Predictions of a model fitted to DFT:

We ran ML-HSE06 on RbZnAl3O6 (space group P-1) and found that its electronic dielectric constant is 2.62.
When K2Y2O4(OH)4·6H2O (space group P-1, triclinic) is calculated with ML-HSE06, the electronic dielectric constant is 2.36.
When CaO4W (space group C2/m, monoclinic) is calculated with ML-HSE06, the electronic dielectric constant is 2.69.
We ran ML-HSE06 on HgMoO7W (space group P21/c, monoclinic) and found that its electronic dielectric constant is 4.47.
When FeO9V3 (space group P4/mnc, tetragonal) is calculated with ML-r²SCAN+U and HSE06, the electronic dielectric constant is 3.99.
When CaCuO4Sn (space group Imma, orthorhombic) is calculated with ML-r²SCAN+U and PBEsol+U, the electronic dielectric constant is 4.46.
When F2O4PPdSr (space group P21/c, monoclinic) is calculated with ML-HSE06, the electronic dielectric constant is 3.51.
When SrTi3O7 (space group Cc) is calculated with ML-HSE06, the electronic dielectric constant is 4.76.
We ran ML-r2SCAN on IrS3Sc (space group P21/c, monoclinic) and found that its ion-clamped dielectric constant (r²SCAN) is 12.9.
We ran ML-r2SCAN on B12H12Sr (space group P31c, trigonal) and found that its electronic dielectric constant is 2.88.
When Ag5F12Pb2 (space group C2/m, monoclinic) is calculated with ML-r²SCAN+U and HSE06, the electronic dielectric constant is 3.44.
When AuS3Sc (space group Pnma, orthorhombic) is calculated with ML-HSE06, on the structure from r²SCAN+rVV10, the high-frequency dielectric constant (HSE06) is 7.82.
We ran ML-HSE06 on Bi4Cl3IO4 (space group P4mm, tetragonal) and found that its electronic dielectric constant is 5.79.
We ran ML-r2SCAN on Al2Se6Zn3 (space group R3, rhombohedral) and found that its electronic dielectric constant is 5.79.
When MoNb4O13 (space group Pm, monoclinic) is calculated with ML-HSE06, the electronic dielectric constant is 4.61.
When BaLi6N6SrTc2 (space group C2/c, monoclinic) is calculated with ML-r2SCAN, the ion-clamped dielectric constant (r²SCAN) is 7.67.
We ran ML-r2SCAN on BaCa2PSb (space group P4mm, tetragonal) and found that its electronic dielectric constant is 6.07.
We ran ML-r2SCAN on AuIn5S4Te4 (space group P-42m, tetragonal) and found that its ion-clamped dielectric constant (r²SCAN) is 8.5.
We ran ML-r²SCAN and HSE06 on KLi3Re4O16 (space group Pmc21) and found that its electronic dielectric constant is 2.66.
When Ho9NdO18Y2 (space group P21/m, monoclinic) is calculated with ML-r²SCAN and HSE06, the electronic dielectric constant is 3.69.
We ran ML-r²SCAN and r²SCAN+rVV10 on Br4F2K2Re (space group C2/m, monoclinic) and found that its electronic dielectric constant is 3.18.
When Tl2BaBe2F8 (space group Pm) is calculated with ML-HSE06, the electronic dielectric constant is 2.58.
We ran ML-r2SCAN on Fr2S3 (space group Cmc21) and found that its ion-clamped dielectric constant (r²SCAN) is 3.74.
When Bi2NiO5 (space group P-1, triclinic) is calculated with ML-r2SCAN, the electronic dielectric constant is 8.2.